At the ML-DFT (r2SCAN) level, CuHoSi (space group P-62m, #189) shows a formation enthalpy of -0.7 eV per atom. At the ML-r²SCAN+rVV10 level, Co17N3O3Ti12 (space group P-1, #2) shows an estimated energy band gap of 0.0 eV.